Formula	Symmetry	Theory	Result
Cu5ZnPd2	P4/mmm	ML-r2SCAN meta-GGA	plasma frequency ω<sub>p</sub> 6.7 eV
RhIrSb4	P2/m	ML-r²SCAN+rVV10	plasma frequency ω<sub>p</sub> 3.3 eV
monoclinic Pm<sub>47</sub>Dy<sub>16</sub>Hf	Cm	ML-r2SCAN meta-GGA	plasma frequency ω<sub>p</sub> 1.7 eV
tetragonal Sc<sub>6</sub>Nb<sub>2</sub>Cr<sub>3</sub>Fe<sub>3</sub>N<sub>16</sub>	P4/nmm	ML-r2SCAN meta-GGA	plasma frequency ω<sub>p</sub> 2.1 eV
tetragonal SrMg<sub>6</sub>Sb<sub>2</sub>	P4/mmm	ML-r2SCAN meta-GGA	plasma frequency ω<sub>p</sub> 4.2 eV
orthorhombic Sr<sub>4</sub>CdPd<sub>3</sub>Pt<sub>7</sub>Rh	Cmcm	ML-r2SCAN meta-GGA	plasma frequency ω<sub>p</sub> 2.8 eV
cubic Hf<sub>4</sub>Mg<sub>4</sub>Be<sub>3</sub>Pd<sub>6</sub>	F-43m	ML-r2SCAN meta-GGA	ħω_p (r²SCAN) 2.3 eV
tetragonal ordered Ga<sub>2.5</sub>In<sub>0.5</sub>Mn<sub>2</sub>	P4/mmm	ML-r2SCAN meta-GGA	plasma frequency ω<sub>p</sub> 4.1 eV
hexagonal LaCr<sub>2</sub>Ni<sub>3</sub>	P6/mmm	ML-r2SCAN meta-GGA	plasma frequency ω<sub>p</sub> 2.8 eV
hexagonal Sr<sub>2</sub>ZnAl<sub>3</sub>	P6<sub>3</sub>/mmc	ML-r2SCAN meta-GGA	plasma frequency ω<sub>p</sub> 4.0 eV
hexagonal CaY<sub>3</sub>	P-6m2	ML-r2SCAN meta-GGA	plasma frequency ω<sub>p</sub> 1.7 eV
orthorhombic Sr<sub>3</sub>Ag	Cmcm	ML-r²SCAN+rVV10	plasma frequency ω<sub>p</sub> 2.8 eV
trigonal Ta<sub>18</sub>Al<sub>3</sub>Fe<sub>3</sub>Si<sub>9</sub>Ni	P-3c1	ML-r2SCAN meta-GGA	plasma frequency ω<sub>p</sub> 1.8 eV
Mg7Ag4Ge7Sb8Au15	F-43m	ML-r2SCAN meta-GGA	plasma frequency ω<sub>p</sub> 3.5 eV
hexagonal Y<sub>3</sub>RhAu<sub>2</sub>In<sub>3</sub>	P-62m	ML-r2SCAN meta-GGA	plasma frequency ω<sub>p</sub> 3.7 eV
orthorhombic VNi<sub>2</sub>Pt	Pmmm	ML-r2SCAN meta-GGA	plasma frequency ω<sub>p</sub> 4.1 eV
trigonal HoIn<sub>2</sub>Rh<sub>2</sub>Au	P321	ML-r2SCAN meta-GGA	plasma frequency ω<sub>p</sub> 4.0 eV
hexagonal Y<sub>7</sub>Ti<sub>6</sub>AlInGe	P-6m2	ML-r2SCAN meta-GGA	plasma frequency ω<sub>p</sub> 1.5 eV
Dy3Hf2Te3S2	P-43m	ML-r2SCAN meta-GGA	plasma frequency ω<sub>p</sub> 2.4 eV
Ba6Si3Al	P21/m	ML-r2SCAN meta-GGA	plasma frequency ω<sub>p</sub> 1.0 eV
orthorhombic Pd<sub>5</sub>C<sub>3</sub>Bi	Pmm2	ML-r2SCAN meta-GGA	plasma frequency ω<sub>p</sub> 4.0 eV
TbMn2	P63/mmc	ML-r2SCAN meta-GGA	plasma frequency ω<sub>p</sub> 1.7 eV
hexagonal Ca<sub>2</sub>Pt<sub>3</sub>Al	P6<sub>3</sub>/mmc	ML-r2SCAN meta-GGA	plasma frequency ω<sub>p</sub> 3.9 eV
orthorhombic LuSc<sub>2</sub>Cu<sub>2</sub>Pd	C222<sub>1</sub>	ML-r2SCAN meta-GGA	plasma frequency ω<sub>p</sub> 3.4 eV